Formula & Space group & Case & Theory & Result \\
\hline
Cu$_9$Pd$_2$Zn & P4/mmm & - & ML-r²SCAN & permittivity at 633 nm (ε2) 13.8 \\
MgAlVO$_4$ & Imma & - & ML-r²SCAN+U & largest atomic moment 1.53 μB \\
Ba$_3$CdSi$_3$O$_{10}$ & P$\bar{3}$m1 & at a temperature of 300 K & ML-r²SCAN+U & median free path (heat carriers) 15.0 nm \\
AgCu$_2$TeS$_4$ & I$\bar{4}$2m & - & ML-r²SCAN+rVV10 & resistivity times mean free path 33.4 ×10⁻¹⁶ Ω m² \\
LaCoGa2 & Cmmm & - & ML-r²SCAN & bulk over shear modulus 1.78 \\
Ba6Si2O9Te & Fm-3m & - & ML-HSE06 & estimated least direct gap 3.58 eV \\
CuCd$_2$AlS$_4$ & R3c & - & ML-r²SCAN & cohesive energy with spin-orbit coupling 3.49 eV/atom \\
Sc$_5$Pb$_4$ & P6$_3$/mcm & - & ML-r²SCAN & interband ε2 (2 eV) 20.1 \\